# Values estimated by a neural network for known or invented materials

With ML-r2SCAN and HSE06, we obtain for Na3Li2SbO5 (C2/m, #12) a static εr of 9.2.
Calculations on Al2Te2S (Imm2, #44) with ML-r2SCAN and r2SCAN+rVV10 yield a static εr of 8.7.
Calculations on magnesium pyroarsenate (C2/m, #12) with ML-DFT-r2SCAN yield a static εr of 10.1.
With ML-DFT-r2SCAN, we obtain for hafnium oxysulfide (P4/nmm, #129) a static εr of 21.2.
Calculations on Fr6ZrTl2Te5S (P-42m, #111) with ML-r2SCAN and r2SCAN+rVV10 yield a static εr of 8.7.
With ML-DFT-r2SCAN, we obtain for Ba3As14 (barium arsenide) (R-3m, #166) a static εr of 15.2.
With ML-DFT-r2SCAN, we obtain for Ca4MgGe2P6 (P2/c) a static εr of 18.8.
With ML-DFT-r2SCAN, we obtain for K5BeRe2TcO11 (P-43m, #215) a static εr of 11.6.
Calculations on K2CaCr2O8·2H2O (P-1) with ML-DFT-r2SCAN yield a static εr of 6.7.
With ML-DFT-r2SCAN, we obtain for Ag2CdSiS4 (P-1, #2) a static εr of 9.3.
With ML-DFT-HSE06, we obtain for Sr3Ga2Ge2TeO13 (C2/c, #15) a static εr of 10.8.
Calculations on Sr2NbMoS6 (C2/m) with ML-r2SCAN+U and HSE06 yield a static εr of 42.9.
Calculations on NaCdPS4 (I-4) with ML-HSEsol yield a static εr of 7.8.
Calculations on Cs5CaMn2CoF14 (P21/c) with ML-r2SCAN+U and HSE06 yield a static εr of 8.7.
With ML-DFT-r2SCAN, we obtain for Bi3AsO7 (P-1) a static εr of 42.9.
With ML-DFT-r2SCAN, we obtain for BaZnOTe (P6_3mc, #186) a static εr of 11.4.
With ML-DFT-r2SCAN, we obtain for CaCuScTe2S (Cmcm, #63) a static εr of 23.1.
With ML-HSE06+D3, we obtain for Mg3ZnS4 (P-43m) a static εr of 6.7.
Calculations on Na2ZrO3 (Cmcm) with ML-DFT-r2SCAN yield a static εr of 8.9.
With ML-DFT-r2SCAN, we obtain for CaVZnPO7 (P-1) a static εr of 12.7.
With ML-DFT-r2SCAN, we obtain for CaGeS3 (P21/c) a static εr of 11.3.
With ML-r2SCANh, we obtain for Ba3MgMn2Cu6SiS10 (P-1, #2) a static εr of 13.4.
Calculations on BaPt4P6 (barium platinum phosphide) (C2/c, #15) with ML-DFT-r2SCAN yield a static εr of 21.8.
With ML-HSEsol, we obtain for RaPbZr2Se6 (radium lead zirconium selenide) (Pmn2_1, #31) a static εr of 56.5.
Calculations on Na4WSe4S (P2_12_12_1, #19) with ML-DFT-r2SCAN yield a static εr of 8.0.
Calculations on ZnTiMoO6 (Pbcn) with ML-r2SCANh yield a static εr of 37.2.
Calculations on Ba12Al14O33 (barium aluminum oxide) (P42_12, #90) with ML-PBE0 yield a static εr of 12.0.
With ML-r2SCAN and r2SCAN+rVV10, we obtain for La10Cd7Ag7SbSe24 (Pc) a static εr of 18.5.
With ML-r2SCAN+U and HSE06, we obtain for Rb2NiF4 (rubidium nickel fluoride) (I4/mmm, #139) a static εr of 5.37.
With ML-DFT (LDA), we obtain for BaGaScZrO6 (C2/m, #12) a static εr of 16.5.
Calculations on Li2CrNi2RhF12 (P4mm, #99) with ML-r2SCAN+U and HSE06 yield a static εr of 5.45.
With ML-HSEsol, we obtain for CaBr2F4 (Imma, #74) a static εr of 9.7.